Formula & Space group & Theory & Predicted band gap [eV] \\
\hline
Sr$_2$PaN$_3$ & C2/m & ML-r²SCAN+rVV10 & 1.61 \\